{"formula": "a-ZrO₂–VSi₃ interface", "xc": "ML-r2SCAN meta-GGA", "remark": "a learned potential made the glass", "unrelaxed W_ad [J/m2]": 1.76}
{"formula": "Al3Co on amorphous Al2O3", "xc": "ML-r2SCAN meta-GGA", "remark": "a learned potential made the glass", "unrelaxed W_ad [J/m2]": 1.41}
{"formula": "La3Ir on amorphous HfO2", "xc": "ML-r2SCAN meta-GGA", "remark": "a learned potential made the glass", "unrelaxed W_ad [J/m2]": 2.89}
{"formula": "a-HfO₂–Sb₃Be interface", "xc": "ML-r2SCAN meta-GGA", "remark": "a learned potential made the glass", "unrelaxed W_ad [J/m2]": 1.55}
{"formula": "a-HfO₂–crystalline TiNi interface, with 2 O/nm² at the interface", "xc": "ML-r2SCAN meta-GGA", "remark": "a learned potential made the glass", "unrelaxed W_ad [J/m2]": 4.01}
{"formula": "a-HfSiO₄–crystalline W₃HfN₄ interface, with 7 O/nm² at the interface", "xc": "ML-r2SCAN meta-GGA", "remark": "a learned potential made the glass", "unrelaxed W_ad [J/m2]": 2.65}
{"formula": "a-ZrO₂–IrMo interface, with 2 O/nm² at the interface", "xc": "ML-r2SCAN meta-GGA", "remark": "a learned potential made the glass", "unrelaxed W_ad [J/m2]": 3.18}
{"formula": "a-SiO₂–AlCu interface", "xc": "ML-r2SCAN meta-GGA", "remark": "a learned potential made the glass", "unrelaxed W_ad [J/m2]": 0.53}
{"formula": "a-Al₂O₃–largely disordered Tl₃Ni interface, with 4.5 O/nm² at the interface", "xc": "ML-r2SCAN meta-GGA", "remark": "a learned potential made the glass", "unrelaxed W_ad [J/m2]": 1.73}
{"formula": "a-HfSiO₄–largely disordered NiTi interface", "xc": "ML-r2SCAN meta-GGA", "remark": "a learned potential made the glass", "unrelaxed W_ad [J/m2]": 3.05}
{"formula": "Re3Cr on amorphous Al2O3 with 4.5 O/nm² between them", "xc": "ML-r2SCAN meta-GGA", "remark": "a learned potential made the glass", "unrelaxed W_ad [J/m2]": 1.90}
{"formula": "CdCo on amorphous HfO2", "xc": "ML-r2SCAN meta-GGA", "remark": "a learned potential made the glass", "unrelaxed W_ad [J/m2]": 0.54}
{"formula": "a-HfSiO₄–crystalline HfReN₂ interface", "xc": "ML-r2SCAN meta-GGA", "remark": "a learned potential made the glass", "unrelaxed W_ad [J/m2]": 1.00}
{"formula": "a-Al₂O₃–largely disordered Sc₃Ba interface, with 4.5 O/nm² at the interface", "xc": "ML-r2SCAN meta-GGA", "remark": "a learned potential made the glass", "unrelaxed W_ad [J/m2]": 3.20}
{"formula": "WSi3 on amorphous HfSiO4 with 7 O/nm² between them", "xc": "ML-r2SCAN meta-GGA", "remark": "a learned potential made the glass", "unrelaxed W_ad [J/m2]": 1.45}
{"formula": "Ba3Ta on amorphous ZrO2", "xc": "ML-r2SCAN meta-GGA", "remark": "a learned potential made the glass", "unrelaxed W_ad [J/m2]": 2.97}
{"formula": "a-HfO₂–largely disordered CrZr interface, with 4.5 O/nm² at the interface", "xc": "ML-r2SCAN meta-GGA", "remark": "a learned potential made the glass", "unrelaxed W_ad [J/m2]": 3.63}
{"formula": "a-HfO₂–Sb₃Si interface", "xc": "ML-r2SCAN meta-GGA", "remark": "a learned potential made the glass", "unrelaxed W_ad [J/m2]": 0.46}
{"formula": "ZnCa on amorphous ZrO2 with 2 O/nm² between them", "xc": "ML-r2SCAN meta-GGA", "remark": "a learned potential made the glass", "unrelaxed W_ad [J/m2]": 3.28}
{"formula": "a-HfO₂–crystalline Mo₃Ir interface, with 4.5 O/nm² at the interface", "xc": "ML-r2SCAN meta-GGA", "remark": "a learned potential made the glass", "unrelaxed W_ad [J/m2]": 3.05}
{"formula": "crystalline HfMoC2 on amorphous HfO2 with 7 O/nm² between them", "xc": "ML-r2SCAN meta-GGA", "remark": "a learned potential made the glass", "unrelaxed W_ad [J/m2]": 3.08}
{"formula": "a-HfO₂–IrNi interface, with 2 O/nm² at the interface", "xc": "ML-r2SCAN meta-GGA", "remark": "a learned potential made the glass", "unrelaxed W_ad [J/m2]": 2.18}
{"formula": "a-HfO₂–crystalline NbAlN₂ interface, with 7 O/nm² at the interface", "xc": "ML-r2SCAN meta-GGA", "remark": "a learned potential made the glass", "unrelaxed W_ad [J/m2]": 4.90}
{"formula": "a-ZrO₂–Fe₃Sc interface", "xc": "ML-r2SCAN meta-GGA", "remark": "a learned potential made the glass", "unrelaxed W_ad [J/m2]": 3.67}